Learned estimates of DFT results for known or invented materials.

junction between Al$_{0.1875}$In$_{0.8125}$Sb and In$_{0.5}$Ga$_{0.5}$As$_{0.5}$Sb$_{0.5}$, strained to Zn$_{0.625}$Cd$_{0.375}$Te (001); ML-HSE06+SOC; predicted band gap E$_{g}$ of In$_{0.8125}$Al$_{0.1875}$Sb 0.45 eV
junction between Ge$_{0.90625}$Si$_{0.09375}$ and GaP$_{0.0625}$As$_{0.9375}$, strained to GaAs (001); ML-HSE06+SOC; predicted band gap E$_{g}$ of Si$_{0.09375}$Ge$_{0.90625}$ 0.8 eV